At the ML-r²SCAN level, As2CaZn in P2_12_12_1 shows a predicted band gap of 0.49 eV.
At the ML-r²SCAN level, Pd12Rh4Sb2Ti in Pnma shows a predicted band gap of 0.00 eV.
According to ML-r²SCAN, Sc/Y site exchange in Ag4ScY3 in P4/mmm (charge: 0) has an energy required to interchange two atoms on nearby lattice sites of 0.02 eV.
According to ML-r²SCAN+rVV10, amorphous Al57La27Nb16 oxide (remark: a learned potential made the glass) has a formation energy per atom of -3.34 eV/atom.
At the ML-r²SCAN with HSE06 band edges level, the boron arsenide (001)–HfPd3 interface (remark: this method failed a lab check) shows a Schottky barrier Φ_n of 1.38 eV.
At the ML-r²SCAN level, GaNi2Zr in Fm-3m shows a formation energy of -0.54 eV/atom.
At the ML-r²SCAN+rVV10 level, BaCrSr (0001) in R-3m shows a workfunction of 2.66 eV.
According to ML-r²SCAN, Ca2CdF9K3 in P-3m1 has an electron band mass of 0.63 m_e.
At the ML-r²SCAN level, S5Ta2 in Cmcm shows a static dielectric constant κ of 15.4.
At the ML-r²SCAN+rVV10 level, Br12Ga3La in P3_121 shows a bulk modulus K of 10.5 GPa.
According to ML-r²SCAN, BaMgGe2 in Pnma has an ω_p of 1.90 eV.
At the ML-r²SCAN level, F9GaIRbSr in C2/c shows an optical permittivity ε_opt of 2.23.